Learned estimates of DFT results (not first-principles results):

Fm-3m Al (100) on a P6_3/mmc Sc2O2S (0001) substrate was studied in ML-r²SCAN+rVV10, where its shortest distance across equals 1.85 Å. monoclinic LaAgMg in C2/m was studied in ML-DFT (r2SCAN), where its interband ε2 (5 eV) equals 5.07. tetragonal InTiIrO6 in P4_2nm was studied in ML-r²SCAN shifted to the HSE06 gap, where its refractive index at 589 nm equals 3.34. Within ML-r²SCAN+rVV10 and r²SCAN, triclinic AsTeBr2 in P1 is found to have a mean longitudinal polar phonon of 15.8 meV.